monoclinic Ra2Hf3Se8 (#12); ML-r²SCAN+rVV10; elastic stiffness constant C12 25 GPa
orthorhombic Y2SnPtIn4 (#38); ML-r²SCAN; elastic stiffness constant C12 72 GPa
orthorhombic TlGaSb4 (#62); ML-r²SCAN+rVV10; elastic stiffness constant C12 23 GPa
Ge3WSe2S6 (Imm2); ML-r²SCAN+rVV10; elastic stiffness constant C12 21 GPa
tetragonal BaLa4In5 (#123); ML-r²SCAN; elastic stiffness constant C12 39 GPa
monoclinic MgZr5N6 (#12); ML-r²SCAN; elastic stiffness constant C12 132 GPa
trigonal Y3RhPt2 (#164); ML-r²SCAN; elastic stiffness constant C12 96 GPa
SrPdO(AsO4) (C2/c); ML-r²SCAN; elastic stiffness constant C12 54 GPa
SrMgCuIn (F-43m); ML-r²SCAN; elastic stiffness constant C12 32 GPa
tetragonal YZr3C2N2 (#123); ML-r²SCAN; elastic stiffness constant C12 115 GPa
hexagonal CaMg2In3 (#194); ML-r²SCAN; elastic stiffness constant C12 38 GPa
NiPd5 (Cmmm); ML-r²SCAN; elastic stiffness constant C12 157 GPa
rhombohedral Ba2Nb3WI12 (#166); ML-r²SCAN+U; elastic stiffness constant C12 14 GPa
KAlPo2 (I4/mcm); ML-r²SCAN; elastic stiffness constant C12 11 GPa
Mo3Nb2W3 (Immm); ML-r²SCAN; elastic stiffness constant C12 171 GPa
monoclinic Lu2MnVCr2N6 (#4); ML-r²SCAN; elastic stiffness constant C12 106 GPa
monoclinic Mn3Fe3Ge7Te4Se12 (#8); ML-r²SCAN; elastic stiffness constant C12 22 GPa
monoclinic Y5SnTe5 (#12); ML-r²SCAN+rVV10; elastic stiffness constant C12 17 GPa
orthorhombic BaPbGeO4 (#19); ML-r²SCAN; elastic stiffness constant C12 30 GPa
NdFe6Sn6 (Fm-3m); ML-r²SCAN; elastic stiffness constant C12 59 GPa
tetragonal CaMg14ZnO16 (#123); ML-r²SCAN; elastic stiffness constant C12 95 GPa
cubic K2LiDyBr6 (#225); ML-r²SCAN+rVV10; elastic stiffness constant C12 11 GPa
triclinic Ru13Ge2 (#2); ML-r²SCAN; elastic stiffness constant C12 193 GPa
monoclinic Tl2Cu6Sn3Hg3Te3S12 (#8); ML-r²SCAN; elastic stiffness constant C12 35 GPa
tetragonal Ba2AsAgC (#123); ML-r²SCAN; elastic stiffness constant C12 20 GPa
BaMg3Ge (P4/nmm); ML-r²SCAN; elastic stiffness constant C12 17 GPa
orthorhombic SrCu6Al6 (#71); ML-r²SCAN; elastic stiffness constant C12 53 GPa
hexagonal Y3FeAl3Ni2 (#189); ML-r²SCAN; elastic stiffness constant C12 57 GPa
tetragonal LaAu5In (#119); ML-r²SCAN; elastic stiffness constant C12 95 GPa
triclinic Pb4NbO4(PO4) (#2); ML-r²SCAN+rVV10; elastic stiffness constant C12 32 GPa
tetragonal Ti4WAu3 (#123); ML-r²SCAN; elastic stiffness constant C12 126 GPa
monoclinic Zr2MnO5 (#14); ML-r²SCAN+U; elastic stiffness constant C12 128 GPa